Formula	Method	Remark	Effective metal work function [eV]
crystalline RuV on amorphous Al2O3	ML-r²SCAN	a learned potential made the glass; this method failed a lab check	4.37
crystalline MoTiN$_2$ on a-HfO$_2$, with 2 interfacial O atoms per nm²	ML-r²SCAN	a learned potential made the glass; this method failed a lab check	4.58
Tl$_3$Nb on a-Al$_2$O$_3$	ML-r²SCAN	a learned potential made the glass; this method failed a lab check	3.85
AlMn on amorphous Al2O3 with 2 O/nm² between them	ML-r²SCAN	a learned potential made the glass; this method failed a lab check	3.92